At the ML-r2SCAN+U level, CsF5KMn (C2/c) shows a hole eff. mass of 8 mₑ.
At the ML-r2SCAN+rVV10 level, AlHg2LiS4 (I222) shows a hole eff. mass of 1.2 mₑ.
According to ML-DFT (r2SCAN), Sc5Be2AgGeS12 (P4mm) has a hole eff. mass of 1.0 mₑ.
At the ML-DFT (r2SCAN) level, K2LaNb5O15 (P-1) shows a hole eff. mass of 6 mₑ.
According to ML-DFT (r2SCAN), Cu2Mg2O6Ti (C2/m) has a hole eff. mass of 2.4 mₑ.
According to ML-r2SCAN+rVV10, NiH27C13S2N3 (Pm) has a hole eff. mass of 9 mₑ.
At the ML-r2SCAN+U level, CaFe3O6 (P2_1/c) shows a hole eff. mass of 5 mₑ.
According to ML-DFT (r2SCAN), BaF9H3 (Amm2) has a hole eff. mass of 8 mₑ.
According to ML-r2SCAN+rVV10, Ca3I2Se4 (C2/c) has a hole eff. mass of 1.2 mₑ.
According to ML-r2SCAN+rVV10, B36N36Ni (P3m1) has a hole eff. mass of 4 mₑ.
According to ML-r2SCAN+rVV10, GeH4I3N (Pnma) has a hole eff. mass of 0.8 mₑ.
At the ML-DFT (r2SCAN) level, BaNaNbO4 (P1) shows a hole eff. mass of 5 mₑ.
At the ML-r2SCAN+rVV10 level, CdIn2Se2S2 (C2) shows a hole eff. mass of 0.7 mₑ.
At the ML-r2SCAN+rVV10 level, Br6GdTl3 (C2) shows a hole eff. mass of 1.3 mₑ.
According to ML-r2SCAN+rVV10, C9Cl10P2O5 (P-1) has a hole eff. mass of 10 mₑ.
At the ML-DFT (r2SCAN) level, ZnCr2O7 (zinc dichromate) (P2_1) shows a hole eff. mass of 9 mₑ.
At the ML-r2SCAN+rVV10 level, Ba7CaGa16S16Se16 (Cccm) shows a hole eff. mass of 1.6 mₑ.
According to ML-DFT (r2SCAN), NaSbSe2 (Pnma) has a hole eff. mass of 1.1 mₑ.
According to ML-hybrid DFT (HSE06), ZrMoWO7 (Immm) has a hole eff. mass of 1.7 mₑ.
At the ML-r2SCAN+rVV10 level, InSSeY (R3m) shows a hole eff. mass of 0.31 mₑ.
At the ML-HSE06+SOC level, LiCu2PS4 (Pbam) shows a hole eff. mass of 1.2 mₑ.
At the ML-DFT (r2SCAN) level, BaO5Sr4 (R3m) shows a hole eff. mass of 2.0 mₑ.
At the ML-r2SCAN+rVV10 level, BiIn7Se20 (Cm) shows a hole eff. mass of 1.8 mₑ.
According to ML-r2SCAN+rVV10, Ca9Mg4TeAs8 (P-4m2) has a hole eff. mass of 0.7 mₑ.
At the ML-DFT (r2SCAN) level, Ca2HO8Ta (Cmmm) shows a hole eff. mass of 3.1 mₑ.
According to ML-DFT (r2SCAN), HMoNaO5Zn (Pnma) has a hole eff. mass of 2.6 mₑ.
According to ML-r2SCAN+rVV10, S6Sr2TiZr (P2_1/c) has a hole eff. mass of 1.1 mₑ.
According to ML-DFT (r2SCAN), Mg3N3P (P6_3/mmc) has a hole eff. mass of 1.5 mₑ.
At the ML-DFT (r2SCAN) level, Al2MgO6Ti (P2_1/c) shows a hole eff. mass of 4 mₑ.
At the ML-r2SCAN+U level, C3H11MnNO8P2 (P-1) shows a hole eff. mass of 22 mₑ.
At the ML-r2SCAN+U level, KMo4O17PTl2Zn (P-1) shows a hole eff. mass of 8 mₑ.
According to ML-DFT (r2SCAN), K3O9PaU2 (P-3m1) has a hole eff. mass of 30 mₑ.